Machine-learning estimates, not calculations

Within ML-estimated r²SCAN+rVV10, Pm-3m ZrRh3 (110) on top of P-4m2 Si3Ge (110) [diamond structure (100)] (remark: this method failed a lab check: work of separation) is found to have a work of separation (WoS) of 4.36 J/m².
Within ML-estimated r²SCAN+rVV10, Pmn21 AgCd2GaS4 (010) on top of Fm-3m CaO (100) is found to have a work of separation (WoS) of 0.63 J/m².
P-4m2 AlInP2 (112) [zincblende (110)] on top of I-42d ZnSiAs2 (110) was studied in ML-estimated r²SCAN+rVV10, where its work of separation (WoS) equals 1.89 J/m².
Within ML-estimated r²SCAN+rVV10, P-6m2 NbN (10-10) on top of P63/mmc ScTe (10-11) is found to have a work of separation (WoS) of 2.14 J/m².
Within ML-estimated r²SCAN+rVV10, P6/mmm LaCu2 (0001) on top of P63/mcm Zr5Al3C (0001) is found to have a work of separation (WoS) of 3.12 J/m².
P-3c1 Mg4Nb2O9(0001) on P63mc MgTe(10-10) was studied in ML-estimated r²SCAN+rVV10, where its work of separation (WoS) equals 0.83 J/m².
Fm-3m NaCl (100) on top of I-4 ZnGa2Se4 (100) was studied in ML-estimated r²SCAN+rVV10, where its work of separation (WoS) equals 0.16 J/m².
Within ML-estimated r²SCAN+rVV10, Pnma BiF3 (101) on top of P-3m1 Pr2O2S (0001) is found to have a work of separation (WoS) of 1.15 J/m².